Estimates for ideal, clean interfaces

* Sr2Nb2O7(010)/PrOI(001): ML-predicted r²SCAN+rVV10 work of separation 0.26 J/m²
* Cu3Au(111)/AlN(11−20) (wurtzite structure) interface: ML-predicted r²SCAN+rVV10 (remark: this method failed its lab check) work of separation 1.63 J/m²
* LuMg(111)/Ni3S2(21-31): ML-predicted r²SCAN+rVV10 work of separation 3.41 J/m²
* R-3m PtTe(0001) on P-3m1 HfS2(0001): ML-predicted r²SCAN+rVV10 (remark: this method failed a lab check: work of separation) work of separation 0.31 J/m²
* Ag(111)/InGaSb2(100) [zincblende (110)]: ML-predicted r²SCAN+rVV10 (remark: this method failed a lab check: work of separation) work of separation 1.15 J/m²
* FeRh(110)/SrMg(110): ML-predicted r²SCAN+rVV10 work of separation 2.28 J/m²
* SiTe2(10-10)/HfTe5(010): ML-predicted r²SCAN+rVV10 work of separation 0.2 J/m²
* Cu2ZnSnS4(001)/GaP(100): ML-predicted r²SCAN+rVV10 work of separation 1.82 J/m²
* Fddd TiSi2(001) on P6/mmm TiB2(10-11): ML-predicted r²SCAN+rVV10 work of separation 3.49 J/m²
* SmSF(001)/CaI2(0001): ML-predicted r²SCAN+rVV10 work of separation 0.18 J/m²
* TaNi2(001)/MoGe2(100): ML-predicted r²SCAN+rVV10 work of separation 3.77 J/m²
* P63/mmc Ru(10-10) on P63/mmc Pt2B(0001): ML-predicted r²SCAN+rVV10 work of separation 4.32 J/m²
* P63/mmc PdTe(10-10) on P41212 SiO2(100): ML-predicted r²SCAN+rVV10 (remark: this method failed a lab check: work of separation) work of separation 1.07 J/m²
* I4/mmm NbGa3(112) on Fd-3m YRh2(110): ML-predicted r²SCAN+rVV10 work of separation 3.28 J/m²
* YSe(100)/hexagonal Co(0001): ML-predicted r²SCAN+rVV10 work of separation 2.16 J/m²
* Al(001)/Ta2Si(112) (CuAl2 structure) interface: ML-predicted r²SCAN+rVV10 (remark: this method has passed no lab check, and failed one on pairs that react) work of separation 3.2 J/m²
* Pt(001) on TiN(001) (rock salt structure): ML-predicted r²SCAN+rVV10 (remark: this method has passed no lab check, and failed one on pairs that react) work of separation 3.08 J/m²
* P42/mnm MoO2(100) on Fd-3m YRh2(110): ML-predicted r²SCAN+rVV10 work of separation 2.83 J/m²
* I41md TaP(101) on Fm-3m Au(111): ML-predicted r²SCAN+rVV10 work of separation 2.56 J/m²
* CuAu3(110)/KTbS2(10-14): ML-predicted r²SCAN+rVV10 (remark: this method failed a lab check: work of separation) work of separation 1.24 J/m²
* Mo2B(101)/Ti3Al(10-10): ML-predicted r²SCAN+rVV10 work of separation 4.84 J/m²
* FeNi3(111)/ZrSi2(010): ML-predicted r²SCAN+rVV10 work of separation 4.73 J/m²
* P63/mmc Hf(10-10) on P63mc AlN(11-20): ML-predicted r²SCAN+rVV10 (remark: this method failed a lab check: work of separation) work of separation 2.6 J/m²
* NiSi(001)/FeNi3(110): ML-predicted r²SCAN+rVV10 work of separation 3.95 J/m²
* Mo3Al2C(100)/MoB(001): ML-predicted r²SCAN+rVV10 work of separation 4.29 J/m²
* body-centered cubic W(110)/hexagonal GaN(10-10): ML-predicted r²SCAN+rVV10 (remark: this method failed a lab check: work of separation) work of separation 3.09 J/m²
* CaPtO3(010)/CsAgO(110): ML-predicted r²SCAN+rVV10 work of separation 1.31 J/m²
* TbHg(110)/BaI2(001): ML-predicted r²SCAN+rVV10 (remark: this method failed a lab check: work of separation) work of separation 0.72 J/m²
* TmMg(110)/Al(110): ML-predicted r²SCAN+rVV10 work of separation 2.25 J/m²
* Ta(110)/TiSi-terminated Ti5Si3(10−11) (Mn5Si3 structure) interface: ML-predicted r²SCAN+rVV10 (remark: this method has passed no lab check, and failed one on pairs that react) work of separation 4 J/m²
* Pd2B(010)/Cr2AlC(10-10): ML-predicted r²SCAN+rVV10 work of separation 2.39 J/m²
* AuZn(110)/CaP(10-10): ML-predicted r²SCAN+rVV10 (remark: this method failed a lab check: work of separation) work of separation 1.83 J/m²